Values estimated by a neural network for possibly hypothetical materials (not first-principles results).

compound, method, interfacial contact potential [eV]
titanium disilicide (010) [Fddd] covered by β-Co (111), ML-r2SCAN+rVV10, 0.64